At the ML-r2SCAN+rVV10 level, Cu$_9$Zn$_6$Sr$_2$Ba$_3$O$_{20}$ (F222, #22) shows a cohesion energy of 4.47 eV/atom.
According to ML-r2SCAN+rVV10, SnLiPTe$_3$ (P2$_1$/m, #11) has a cohesion energy of 2.96 eV/atom.